ML-r2SCAN and r2SCAN+rVV10 gives cubic ZnCd₃Se₄ (space group P-43m, #215) an electronic polarizability α_e of 33.3 Å³ per formula unit.

ML-DFT-r2SCAN gives cubic PtScSb (space group F-43m, #216) an electronic polarizability α_e of 12.7 Å³ per formula unit.